| Compound | Space group | Theory | Result |
|---|---|---|---|
| Ga$_{7}$Ge$_{2}$ | #53 | ML-r²SCAN | hyperbolic bandwidth 0.000 eV |
| Ca$_{2}$MgCrO$_{6}$ | #12 | ML-r²SCAN | sound velocity v$_{T}$ (shear mode) 4.04 km/s |
| AgCu$_{3}$ | #62 | ML-r²SCAN | interband ε$_{2}$ at 0.75 eV 15.1 |
| Mg$_{2}$MnTiN$_{4}$ | #10 | ML-r²SCAN | interband ε$_{2}$ at 2 eV 6.17 |